Rough figures, taken from calculations and perturbed at random

formula	symmetry	system	theory	result
α-gallium nitride	-	Ga-site Al next to a native N interstitial (Al(Ga)–N(i))	approximate DFT-HSE06	binding energy Eb (Al(Ga)⁰ + N(i)¹⁻ -> (Al(Ga)–N(i))¹⁻, positive = bound) 0.52 eV
α-quartz SiO2	P3221	B on Si's site next to B on Si's site	approximate DFT-HSE06	binding energy Eb (B(Si)¹⁻ + B(Si)⁰ -> (B(Si)–B(Si))¹⁻, positive = bound) 0.07 eV